Neither calculated nor measured, every value below is a machine-learned model's estimate of what the named method would find. Some random noise has been added.

With ML-estimated HSE06, the association energy (energy released on pairing, with all species neutral) for the nearest-neighbour pair of a single Ru atom replacing Si and a single Hf vacancy in hafnon, HfSiO4 is 3.65 eV.
The ML-estimated HSE06 number for the neutral-state binding energy of the nearest-neighbour pair of a vacancy left by a missing As atom and C at a site normally held by As in BAs (F-43m) is 0.8 eV.
We consider NiAl(110) in contact with Al-ended Ti2AlC(0001) (211 MAX structure) across an interface containing N at 4.5 atoms per nm² (remark: not checked against measurements), for which the ML-estimated r2SCAN work of separation is about 1.6 J/m2.
As for Ge substituting for Si at the boundary between Si(110) and a film of Y (remark: an idealized interface), the best-site segregation energy with ML-estimated r2SCAN comes out at -0.1 eV.
The ML-estimated r2SCAN number for the segregation energy of one Ta atom in an interstitial position at the interface that SiGe(001) forms with HfSi2 (remark: an idealized interface) is -2.2 eV.
ML-estimated r2SCAN | Al on the Si sublattice sitting between the YIr (relaxed from COD 1523282) film and the Si(001) surface (remark: an idealized interface) | energy of segregation (dopant at the optimal interface site minus dopant in the semiconductor) | about -1.5 eV
Within the ML-estimated HSE06 approximation, the defect-defect binding energy for Ba on the Ge sublattice next to one Si atom in place of a host Ge atom in germanium (remark: all defects neutral) takes the value 0.12 eV.
The binding energy (separated minus paired, all defects neutral) obtained with ML-estimated HSE06 for the first-neighbour pair formed by a single Ba atom replacing Ge and a substitutional Te atom in Ge is 2.3 eV.
Density functional theory with ML-estimated r2SCAN puts the solute segregation energy (energy with the dopant at its preferred interface site less that with it in the semiconductor) for one S atom in an interstitial position at the junction of NiSi and SiGe(001) (remark: an idealized interface) at -3.2 eV.
The value we adopt for the ML-estimated r2SCAN best-site segregation energy (interface minus semiconductor interior) of Ti on Ge(001) with a single P atom replacing Ge at the interface (remark: an idealized interface) is -2.38 eV.
If you need the complex binding energy (sum of the two neutral formation energies minus that of the neutral pair) for one H atom in place of a host O atom as a nearest neighbour of a single Zn interstitial in anatase TiO2, ML-estimated HSE06 gives 1.4 eV.
For reference, the ML-estimated r2SCAN relaxed work of adhesion for Zr(0001)/Ti-ended TiB2(0001) (aluminium diboride structure) with Mn impurities at 1.4e15 cm⁻² between film and substrate (remark: not checked against measurements) is about 4.7 J/m2.
If ML-estimated r2SCAN is used for the Rh2Sb/Si(001) interface with one Zr atom in an interstitial position (remark: an idealized interface), the resulting interface segregation energy is about -2.5 eV.
Result for an extra Ta atom between lattice sites at the amorphous Sn0.6Zn0.4O1.6/Si(001) interface (remark: an idealized interface; a learned potential made the glass), ML-estimated r2SCAN level, segregation energy (negative when the best interface site is more stable than a site inside the semiconductor): -0.6 eV.
